P63/mmc Mg(0001) on Fm-3m Co2FeGa(100) | ML-r²SCAN+rVV10 (remark: this method failed a lab check) | work of separation W_sep 2.87 J/m^2
KI(110)/Cu3TaSe4(110) interface, coincidence cell 2 | ML-r²SCAN+rVV10 (remark: this method failed a lab check) | work of separation W_sep 0.51 J/m^2
P6/mmm YSi2(11-20) on Fm-3m Ir(111) | ML-r²SCAN+rVV10 (remark: this method failed a lab check) | work of separation W_sep 4.02 J/m^2
SrF2(111)/SrMg2As2(10-11) interface | ML-r²SCAN+rVV10 (remark: this method failed a lab check) | work of separation W_sep 0.53 J/m^2
P63/mmc PtSn(10-10) on Fm-3m LuN(100) | ML-r²SCAN+rVV10 (remark: this method failed a lab check) | work of separation W_sep 1.20 J/m^2
Te(10-10)/Mg2PN3(100) interface | ML-r²SCAN+rVV10 (remark: this method failed a lab check) | work of separation W_sep 0.51 J/m^2
NbAs2(001)/P2O5(100) interface | ML-r²SCAN+rVV10 (remark: this method failed a lab check) | work of separation W_sep 0.47 J/m^2
Fm-3m Pt(110) on I4/mmm NbGa3(112) | ML-r²SCAN+rVV10 (remark: this method failed a lab check) | work of separation W_sep 4.41 J/m^2
GeAsSe(001)/Pd2Ge(10-10) interface | ML-r²SCAN+rVV10 (remark: this method failed a lab check) | work of separation W_sep 1.04 J/m^2
Fm-3m SrCl2(111) on Pnma GeSe(100) | ML-r²SCAN+rVV10 (remark: this method failed a lab check) | work of separation W_sep 0.22 J/m^2
Cu(100)/Cs2PtC2(10-10) interface | ML-r²SCAN+rVV10 (remark: this method failed a lab check) | work of separation W_sep 0.42 J/m^2
hexagonal MoS2(0001)/Te2O5(100) interface | ML-r²SCAN+rVV10 (remark: this method failed a lab check) | work of separation W_sep 0.25 J/m^2